# Machine-learning estimates for real and hypothetical materials (not calculations)

Fe₄Nb₂Au₃C₃ [Cmmm, orthorhombic] | ML-r2SCAN | formation energy -0.1 eV per atom